Machine-learning estimates, not calculations

Formula & Symmetry & Case & Method & Remark & Result \\
\hline
HfSiO4 & I41/amd & single Al atom replacing Hf and an empty Si lattice site side by side & surrogate HSE06 & shallow levels aren't counted & 0/-1 level, VBM-referenced 1.31 eV \\
zinc-blende InP & F-43m & complex of Cu substituting for In and N replacing a P atom & ML-predicted HSE06 & shallow levels aren't counted & -1/-2 ionization level above the VBM 0.49 eV \\
4H-SiC & P63mc & P_C-Sn_Si complex & ML-estimated HSE06 & - & reaction energy gain for P_C(+1) + Sn_Si(0) → P_C–Sn_Si(+1) -0.24 eV \\
zinc-blende GaAs & F-43m & interstitial Na next to interstitial vanadium (V, which isn't a vacancy) & estimated DFT-HSE06 & - & binding energy (positive if they attract) (Na_i(+1) + vanadium_i(+2) → Na_i–vanadium_i(+3)) -0.44 eV \\
zircon-type ZrSiO4 & - & F at a site normally held by O immediately neighbouring the Cu-on-Zr substitution & ML-estimated HSE06 & - & binding energy (positive if they attract) (between neutral defects) 5.99 eV \\
ZnSe & - & Ru on interstitial sites with charge +3, zinc-blende & ML-estimated r2SCAN & - & migration barrier 1.1 eV \\
wurtzite ZnO & P63mc & Ga_O-Ni_i complex & surrogate HSE06 & shallow levels aren't counted & transition level above valence band (+1/0) 1.53 eV \\
orthorhombic Si2N2O & - & extra Na atom between lattice sites immediately neighbouring B on the Si sublattice & ML-estimated HSE06 & - & Fermi-level-dependent binding energy at the valence band's top 0.31 eV \\
periclase (MgO) & - & complex of a Ga_Mg substitution and a Zn_Mg substitution & surrogate HSE06 & shallow levels aren't counted & transition level above valence band (+1/-1) 5.63 eV \\
ceria (CeO2) & - & Se substituting for O beside Ca on the Ce site & surrogate HSE06 & shallow levels aren't counted & E(0/-2) − E_VBM 1.81 eV \\
HfO2 & Pca21 & Ca on Hf's site next to interstitial Be & ML-predicted HSE06 & - & pair binding energy at total charge -2 0.34 eV \\
tetragonal SrTiO3 & - & interstitial Cl next to interstitial N & ML-predicted HSE06 & shallow levels aren't counted & energy of the +4/+3 transition above the valence band top 0.74 eV \\
bixbyite In2O3 & - & P at a site normally held by O and a single Na interstitial side by side & surrogate HSE06 & - & binding energy in the neutral charge state 1.08 eV \\
rutile SnO2 & P42/mnm & Ca at a site normally held by Sn and substitutional As on the Sn site on neighbouring sites & surrogate HSE06 & - & energy released by the reaction As_Sn(+1) + Ca_Sn(-2) → As_Sn–Ca_Sn(-1) 1.28 eV \\
bulk 2H-WSe2 & - & As-on-W substitution and the Li-on-W substitution on neighbouring sites & ML-predicted HSE06 & shallow levels aren't counted & 0/-1 charge-state transition energy above the VBM 0.42 eV \\
θ-Al2O3 & - & Sn_Al-Cl_i complex & surrogate HSE06 & - & binding energy when E_F lies at mid-gap 0.33 eV \\
C & Fd-3m & Ge_C substitution paired with a F atom at an interstitial site & ML-HSE06 & - & binding energy with the Fermi level at mid-gap -0.27 eV \\
α-quartz SiO2 & - & O-site P with an adjacent O vacancy [-1] & ML-r2SCAN & - & migration enthalpy 4.74 eV \\
cubic Sc2O3 & Ia-3 & one Te atom in place of a host O atom with Sr substituting for Sc as its nearest neighbour & ML-estimated HSE06 & shallow levels aren't counted & ε(+1/-1) − E_V 2.27 eV \\
monoclinic ZrO2 & - & Sc_Zr-W_Zr complex & estimated HSE06 & - & charge-neutral pair binding energy 3.23 eV \\
HfZrO4 & Pc & vacancy left by a missing Hf atom with a single O interstitial as its nearest neighbour, an ordered alloy & ML-estimated HSE06 & shallow levels aren't counted & ε(+2/0) − E_V 1.05 eV \\
rutile GeO$_2$ & P4$_2$/mnm, tetragonal & interstitial vanadium diffusion, charge state +2 & ML-r2SCAN & - & migration barrier 1.14 eV \\
wurtzite GaN & P63mc & W on Ga's site next to interstitial Cu & ML-estimated HSE06 & - & binding energy (positive if they attract) (W_Ga(0) + Cu_i(+1) → W_Ga–Cu_i(+1)) 0.84 eV \\
Ag & Fm-3m & Au hopping via vacancies, fcc, on Ag's site, paired with a vacancy of Ag & ML-predicted r2SCAN & - & long-range migration barrier 0.71 eV \\